Crystal, Symmetry, Case, Functional, Remark, Result
ZnGa2Se4 (100) (I-4)/BN (110) (F-43m), -, -, ML-r²SCAN+rVV10, this method failed a lab check, W_sep 0.17 J/m2
CoAgS2, "P6_3/mmc, No. 194", -, ML-r²SCAN, -, hole effective mass mh* 1.99 m0
CaMgBr4, C2/m, -, ML-r²SCAN+rVV10, -, electron effective mass m* 0.48 m0
a-Si0.7Ni0.3O1.7/Si heterojunction, -, -, ML-r²SCAN with hybrid band edges, a learned potential made the glass; this method failed a lab check, conduction-band edge of Si0.7Ni0.3O1.7 above that of Si 2.42 eV
Co2VScSb2, "Pmn2_1, No. 31", -, ML-r²SCAN, -, heat of formation -0.51 eV per atom
CdHf2Zr3Ta2O16, P1, -, ML-r²SCAN, -, bulk modulus K 199 GPa
AlRuMg2, "P4mm, No. 99", -, ML-r²SCAN, -, elastic shear modulus 54 GPa
SnZrC2(10-14), "R-3m, No. 166", -, ML-r²SCAN, -, OOH adsorption energy (r2SCAN) 3.06 eV
Ir2Mn, "P-3m1, No. 164", -, ML-r²SCAN, -, heat of formation -0.20 eV per atom
Ag(001) on NaTaO3(120) (orthorhombic perovskite structure), -, -, ML-r²SCAN+rVV10 with HSE06 band edges, -, Schottky barrier Φn 0.04 eV
RaSiO3, "P6_3/mmc, No. 194", -, ML-SCAN, -, estimated band gap 4.27 eV
C5H4Cl2Cu3N3, "P2_1/m, No. 11", -, ML-r²SCAN+rVV10, -, electron effective mass m* 3.8 m0
a-Ge0.8Si0.2O2/monolayer WS2 heterojunction, -, -, ML-r²SCAN with hybrid band edges, a learned potential made the glass; this method failed a lab check, conduction-band edge of Ge0.8Si0.2O2 above that of WS2 0.79 eV
"largely disordered ScTc/a-ZrO2 gate stack, interfacial oxygen 2 nm⁻²", -, -, ML-r²SCAN, a learned potential made the glass; this method failed a lab check, EWF 3.48 eV
RbNaMg4Ga2Se8, P6322, -, ML-r²SCAN+rVV10, -, electron effective mass m* 0.272 m0
Fm-3m NaI(100) on F-43m GaP(111)B, -, -, ML-r²SCAN+rVV10 with HSE06 band edges, -, valence-band edge of NaI above that of GaP -1.56 eV
"GaSb/InAs1−xSbx (x = 0.25) heterostructure, (001) orientation, at the in-plane lattice constant of InP0.1875Sb0.8125", -, -, ML-HSE06 + spin-orbit coupling, this method failed a lab check, valence-band edge of GaSb above that of InAs0.75Sb0.25 0.34 eV
Na3WO3F3, Cc, -, ML-r²SCAN, -, optical permittivity ε_opt 2.44
W, "P6_3/mmc, No. 194", dilute Nb solute, ML-r²SCAN, -, solution energy relative to the elemental solute -0.16 eV
BaZrO3/Ba0.5Pb0.5Sn0.25Ti0.75O3 on SrHf0.75Ti0.25O3(001), -, -, an ML model of a dielectric-dependent hybrid + spin-orbit coupling, this method failed a lab check, conduction-band edge of Ba0.5Pb0.5Sn0.25Ti0.75O3 above that of BaZrO3 -1.49 eV
Al0.53Ti0.26Mg0.18Si0.03O1.555 glass, -, -, an ML model of a learned potential, -, density ρ 3.30 g/cm^3
TiZrSiN4(112), "P4_122, No. 91", -, ML-r²SCAN, -, surface formation energy 1.48 J/m2
Na3BN2, P21/c, B vacancy, ML-r²SCAN with HSE06 band edges, further charges may be stable, (+1/0) donor level above the valence band 1.93 eV
ZnS, P63mc, P on S's site, ML-HSE, further charges may be stable, (0/-1) acceptor level above the valence band 0.92 eV